TaNb2MoC4 in C2/m by ML-DFT-r2SCAN → shear modulus of elasticity 206 GPa
Ba3V4InSn2O18 in Cm by ML-DFT-r2SCAN → shear modulus of elasticity 33.8 GPa